Formula; Space group; Method; Remark; Result
FeNiB amorphous alloy (atomic ratio Fe:Ni:B = 66:17:17); -; ML-r²SCAN; a learned potential made the glass; density ρ 7.61 g/cm^3
Ag2ScLa(1 0 1) surface; P4/mmm, tetragonal; ML-RPBE; -; RPBE Ead(COOH) -2.05 eV
β-In0.5Ga1.5O3/β-Ga2O3 on β-Ga2O3(010); -; an ML model of a dielectric-dependent hybrid with spin–orbit coupling; this method failed a lab check; valence band offset of β-In0.5Ga1.5O3 with respect to β-Ga2O3 0.05 eV
SnSe2O7; P21/c; ML-r²SCAN; -; electron band mass 1.01 m_0